Surrogate-model predictions for materials that may not exist:

Crystal, Functional, Remark, Adhesion work (no more than twice the surface energy of the metal) [J m⁻²]
Os(0001) in contact with Ti2N(110), ML-r2SCAN+rVV10, this method failed a lab check, 4.05
Cr(110) in contact with PbWO4(101), ML-r2SCAN+rVV10, this method failed a lab check, 1.16
CoAl(110) on ZrO2(111) (baddeleyite structure), ML-r2SCAN+rVV10, this method failed a lab check, 1.32
Sn(100) on W-ended W2B(001) (CuAl2 structure), ML-r2SCAN+rVV10, this method failed a lab check, 1.20
Cr(110) on Y2Si2O7(110) (thortveitite structure), ML-r2SCAN+rVV10, this method failed a lab check, 1.48
Os(0001) in contact with MgTiO3(0001), ML-r2SCAN+rVV10, this method failed a lab check, 0.91
Pd(111) on TeO2(100) (paratellurite structure), ML-r2SCAN+rVV10, this method failed a lab check, 0.85
La(111) in contact with WSi2(001), ML-r2SCAN+rVV10, this method failed a lab check, 1.68
Al(001) on TaN-ended Ta2N(11−21) (ε-Fe2N structure), ML-r2SCAN+rVV10, this method failed a lab check, 2.37
Bi(0001) in contact with GaPO4(01−12), ML-r2SCAN+rVV10, this method failed a lab check, 0.354
Pb(111) in contact with KBr(001), ML-r2SCAN+rVV10, this method failed a lab check, 0.247
Bi(0001) on PtSi(210) (MnP structure), ML-r2SCAN+rVV10, this method failed a lab check, 0.63
Pt(111) in contact with WB(110), ML-r2SCAN+rVV10, this method failed a lab check, 4.20
Rh(001) in contact with Li-terminated LiAlO2(101), ML-r2SCAN+rVV10, this method failed a lab check, 0.99
Hf(0001) on TiO2(001) (anatase structure), ML-r2SCAN+rVV10, this method failed a lab check, 3.05
W(110) in contact with WC-terminated W2C(110), ML-r2SCAN+rVV10, this method failed a lab check, 5.2